Estimates, from a fitted model

For each compound: ML-estimated Debye temperature Θ_D [K]; ML-estimated linear thermal expansion coefficient [10⁻⁶/K]; ML-estimated highest phonon frequency [meV]
TiZr<sub>0.2</sub>Hf<sub>1.77</sub> | 241, 7.1, 24.7
PPt<sub>2</sub> | 204, 9, 44.6
HfGePr | 250, 10, 24.4
Co<sub>2</sub>BaTe<sub>3</sub> | 197, 17, 27.6
AlCaGe | 286, 16, 44.8
Zn3Si2S6 | 298, 11, 71.1
Na<sub>1.34</sub>Fe<sub>0.98</sub>Ge<sub>0.66</sub>Ga<sub>0.014</sub> | 261, 28, 40.8
Ti<sub>2</sub>Na<sub>2</sub>P<sub>2</sub>O | 341, 18, 69.5
Yb2AlGe2 | 246, 15, 36.2
Nb0.71Mo0.29 | 319, 6.9, 32.2
DyPPd | 292, 12, 34.3
NdAlCu4 | 314, 14, 38.0
RbB<sub>8</sub> | 838, 9, 146
AlTi<sub>5</sub>K<sub>2</sub> | 264, 19, 42.3
CeGeGa<sub>3</sub> | 267, 16, 30.7
Ga<sub>4</sub>SrNa<sub>2</sub> | 275, 26, 30.0